Estimates, from a fitted model

For each compound: ML-estimated band gap [electron volts]; ML-estimated hardness [gigapascals]
RbZnN | 1.3, 3.48
Ag₀.₉Na₂.₁YBr₆ | 3.9, 0.62
BaLiYH₆ | 3.1, 3.38
NbIr₀.₄W₀.₆O₄ | 1.2, 11.9
ordered RbSeBr₁.₅Cl₁.₅ | 2.2, 0.59
BiPSe4 | 1.3, 1.15
Ce₄Ga₀.₈In₀.₂SbS₉ | 2.0, 3.19
CuGa₀.₄₉In₀.₅₁Te₂ | 1.1, 2.22